According to ML-r2SCAN+rVV10, the lithium tantalate (10−10)/ruthenium aluminide (110) interface (remark: this method failed a lab check) has a work of separation of 1.33 J/m².

According to ML-r2SCAN+rVV10, the magnesium aluminate (001)/tungsten (110) interface (remark: this method failed a lab check) has a work of separation of 0.97 J/m².

At the ML-r2SCAN+rVV10 level, Re(0001) on LaB6(111) (calcium hexaboride structure) (remark: this method failed a lab check) shows a work of separation of 2.95 J/m².

According to ML-r2SCAN+rVV10, the N-terminated Ti3AlN (111)/titanium nitride (001) interface (remark: this method failed a lab check) has a work of separation of 2.16 J/m².

According to ML-r2SCAN+rVV10, the Mg-terminated potassium magnesium fluoride (001)/palladium (001) interface (remark: this method failed a lab check) has a work of separation of 0.65 J/m².

According to ML-r2SCAN+rVV10, the β-silicon nitride-structured silicon nitride (10−10)/CuZn (110) interface (remark: this method failed a lab check) has a work of separation of 1.91 J/m².

According to ML-r2SCAN+rVV10, the diamond-structured carbon (110)/rhodium (001) interface (remark: this method failed a lab check) has a work of separation of 5.36 J/m².

At the ML-r2SCAN+rVV10 level, the calcium fluoride (111)/molybdenum (110) interface (remark: this method failed a lab check) shows a work of separation of 0.56 J/m².

At the ML-r2SCAN+rVV10 level, the lithium aluminate (100)/gallium (010) interface (remark: this method failed a lab check) shows a work of separation of 0.32 J/m².

At the ML-r2SCAN+rVV10 level, the potassium tantalate (110)/niobium (110) interface (remark: this method failed a lab check) shows a work of separation of 1.88 J/m².

According to ML-r2SCAN+rVV10, Cr(110) on NaTaO3(010) (orthorhombic perovskite structure) (remark: this method failed a lab check) has a work of separation of 0.90 J/m².

At the ML-r2SCAN+rVV10 level, the zirconium disilicide (001)/potassium (110) interface (remark: this method failed a lab check) shows a work of separation of 0.95 J/m².